Estimated by a model fitted to DFT

At the estimated r2SCAN+rVV10 level, cubic BAs(110) grown on monoclinic Pb2O3(10-1) shows a work of separation of 2.4 J/m². According to estimated r2SCAN+rVV10, P63/mmc SrIn2P2(0001) on F-43m BeS(111)B has a work of separation of 0.9 J/m².